Estimates for ideal, clean interfaces

Formula & Theory & Remark & Work of separation [J/m²] \\
\hline
Pbam Ru$_{5}$Si$_{3}$(110)/Cmce BaB$_{2}$Se$_{6}$(001) interface & estimated r2SCAN+rVV10 & this method failed a lab check: work of separation & 1.65 \\
P4/mmm NbRu(110)/I4/mmm VNi$_{3}$(001) interface & estimated r2SCAN+rVV10 & - & 5.18 \\